In4Sc2S3O6 [P-6, no. 174]
functional: ML-r²SCAN+rVV10
elastic shear modulus: 42.0 GPa

AlAs0.75Sb0.25/Zn0.3125Cd0.1875Mg0.5S0.4375Se0.5625 heterojunction on InP(001)
functional: ML-HSE06 + SOC
remark: this method failed a lab check
ΔEc (Zn0.3125Cd0.1875Mg0.5S0.4375Se0.5625 relative to AlAs0.75Sb0.25): -0.22 eV

a-Nb0.8Ge0.2O1.75N0.44/4H-SiC interface
functional: ML-r²SCAN with hybrid band edges
remark: a learned potential made the glass; this method failed a lab check
conduction band offset (CBO, Nb0.8Ge0.2O1.75N0.44 relative to 4H-SiC): -0.39 eV

La3MnCa2Ge4 [P-4m2, no. 115], neutral vacancy on the Ge sublattice (V(Ge)), Ge-rich
functional: ML-r²SCAN
E_form: 2.12 eV

SiBaBOx glass (Si:Ba:B = 66:22:12)
functional: ML-r²SCAN+rVV10
remark: a learned potential made the glass
formation energy: -3.02 eV/atom

RhIr3Ga4 [P4mm], (112) surface
functional: ML-r²SCAN
WF: 4.95 eV

BiAlO3/Ca0.5Pb0.5Sn0.5Ti0.5O3 heterojunction on BiAl0.75Sc0.25O3(001)
functional: an ML model of a dielectric-dependent hybrid + SOC
remark: this method failed a lab check
ΔEv (BiAlO3 relative to Ca0.5Pb0.5Sn0.5Ti0.5O3): -0.47 eV

HfZrGe2O8 [I-4], (102) surface
functional: ML-r²SCAN
ionization potential (IP): 7.00 eV

SnNb4GeC2 [P-6m2, no. 187], neutral vacancy on the Nb sublattice (V(Nb)), Nb-rich
functional: ML-r²SCAN
E_form: 2.50 eV

As–Sb–S glass (44 at.% As, 30 at.% Sb and 26 at.% S)
functional: ML-r²SCAN
remark: a learned potential made the glass
static dielectric constant ε0: 22.8

silicon tellurium germanium oxide glass (Si0.69Te0.26Ge0.05O2)
functional: ML-r²SCAN with HSE06's shift
remark: a learned potential made the glass; this method failed a lab check
predicted Tauc bandgap Eg: 4.24 eV

YPd3 on H-terminated diamond(001)
functional: ML-r²SCAN with HSE06 band edges
remark: this method failed a lab check
n-type Schottky barrier height: 4.07 eV

Sn4InFe8 [Pm-3m, no. 221]
functional: ML-r²SCAN
Drude plasma energy ħΩ_p: 4.01 eV

Mg6Fe5Au [Imm2]
functional: ML-r²SCAN
Drude plasma energy ħΩ_p: 3.90 eV

AlGa3P4 [P-43m, no. 215], P self-interstitial (P(i)), in the growth that favours it most
functional: ML-r²SCAN+rVV10 with HSE06 band edges
remark: further charges may be stable
energy of defect formation with the Fermi level at the gap centre: 3.70 eV

Pt(111)/MgO(110)
functional: ML-r²SCAN+rVV10 with HSE06 band edges
n-type Schottky barrier height: 3.63 eV